Estimated by a model fitted to DFT

Formula	Method	Remark	Work of separation [J/m²]
orthorhombic Al2TiO5(010) covered by tetragonal Nb3Si2(110)	ML-predicted r²SCAN+rVV10	this method failed a lab check: work of separation	2.41
tetragonal Ba2CaWO6(112) covered by cubic NdZn(110)	ML-predicted r²SCAN+rVV10	this method failed a lab check: work of separation	1.5